Estimates, from a fitted model

For each compound: ML-estimated volume per atom [Å³]; ML-estimated microhardness [gigapascals]; ML-estimated Debye temperature θ_D [K]; ML-estimated bulk modulus [GPa]
Na₃Ca₂Cd₁₃As₂P₉, 22.5 2.5 250 57
H₈Si₄GeCl₂O₂, 15.53 1.6 250 11.8
Pr₂InCuSe₅, 24.1 2.7 230 64
Cs₂K₅PrF₁₀, 20.8 0.9 240 28.8
BaNdNi₂Cl₆, 23.8 2.0 210 33.3
Co₃GaPS₇ (Cm, no. 8), 18.11 5.2 330 60
CeMn₂Co₆Ge₅, 13.89 7.5 390 141
Rb2Nb3O20Br4, 16.42 2.4 260 25.2
Hg9H5NO2F, 16.96 1.1 120 32.7
Zn₃Fe₂TeO₉ (P6₃/mmc, no. 194), 10.77 7.8 490 182
Rh2SO6, 11.16 10 410 119
Cs₂Mg₀.₉₂Cu₀.₀₈Cl₄, 32.2 0.9 170 16.9
Rb₂NdF₆, 18.07 1.4 220 29.1
Bi₀.₈Gd₀.₂BrO, 20.8 1.5 180 43.4
RbLiH4Cr2Re2O6, 11.82 6.6 350 56
Te₄SbBr, 32.9 0.80 150 24.0
Al₇Nb₃, 16.01 6.5 580 138
Bi₆Br₃O₂ (P2₁/c, no. 14), 28.1 1.0 120 37.6
Hf0.94Fe0.06S2, 22.0 2.9 230 40.8
MnH₆SeO₆F₂, 10.17 1.3 310 26.8
K₂Ag₄PtO₈Cl₂ (P2₁/c, no. 14), 16.47 1.4 200 42.9
La₂Be₂SiO₇, 11.79 11 540 145
K₂LiLaB₂O₆, 13.55 4.2 390 62
Pnma KNa4SiAs3, 25.4 2.4 260 25.5